Estimates, from a fitted model

Columns: ML-estimated highest phonon frequency [cm⁻¹]; ML-estimated bulk modulus [gigapascals]
Er3H5O5 | 2600, 89
orthorhombic MnVH6NO5 (Pmn21) | 3000, 44.6
Sr2FeGe2O7 | 850, 89
Zr5Al4V12Ga3Mo24 | 370, 197
Ce4Pt3Gd16 | 150, 44.3
Cd2SnC10Cl2O10 (P21/c) | 2000, 21.7
YVSe4 | 330, 47.9
Nb3Fe2O5F2 | 700, 141